Estimates from a network trained on simulations for materials that may not exist:

Ag16 Be7 Ge8 Pd1 S32 in C2, temperature: 300 | ML-r2SCAN+rVV10 | isotope-pure κ$_{ph}$ at T = 300 K, averaged over directions (BTE, r2SCAN) 0.58 W/(m·K)
Ag1 Ga1 O4 Zn2 in R$\bar{3}$, temperature: 300 | ML-r2SCAN | isotope-pure κ$_{ph}$ at T = 300 K, averaged over directions (BTE, r2SCAN) 3.6 W/(m·K)
Al1 Fe1 O7 Zn4 in P2/m, T/K = 300 | ML-r2SCAN+U | isotopically pure κ$_{ph}$ 18.3 W/(m·K)
LiInSe2 in P-4m2, at 300 K | ML-r2SCAN+rVV10 | isotopically pure κ$_{ph}$ 10.2 W/(m·K)
Bi1 O8 P2 Sr1 in P1, T/K = 300 | ML-r2SCAN+U | isotopically pure κ$_{ph}$ 1.25 W/(m·K)
Co1 Fe1 O4 Si1 in Pnma, T/K = 300 | ML-r2SCAN+U | isotopically pure κ$_{ph}$ 5.2 W/(m·K)
Ca1 Lu2 S4 in Pnma, T/K = 300 | ML-r2SCAN | isotopically pure κ$_{ph}$ 2.90 W/(m·K)
Al2 Ga4 Mg3 Te12 in P6$_1$, temperature: 300 | ML-r2SCAN+rVV10 | isotope-pure κ$_{ph}$ at T = 300 K, averaged over directions (BTE, r2SCAN) 2.25 W/(m·K)
Ge1 Li1 O2 in F$\bar{4}$3m | ML-r2SCAN | isotope-pure κ$_{ph}$ at T = 300 K, averaged over directions (BTE, r2SCAN) 9.8 W/(m·K)
Cs2 Ga1 Na1 Sb2 in Ibam, temperature: 300 | ML-r2SCAN+rVV10 | isotope-pure κ$_{ph}$ at T = 300 K, averaged over directions (BTE, r2SCAN) 1.26 W/(m·K)
Ac2 Al4 In1 Se12 Y1 in P2$_1$, temperature: 300 | ML-r2SCAN | isotope-pure κ$_{ph}$ at T = 300 K, averaged over directions (BTE, r2SCAN) 0.63 W/(m·K)
Ge1 O3 Ti1 in P4mm, temperature: 300 | ML-r2SCAN | isotope-pure κ$_{ph}$ at T = 300 K, averaged over directions (BTE, r2SCAN) 5.6 W/(m·K)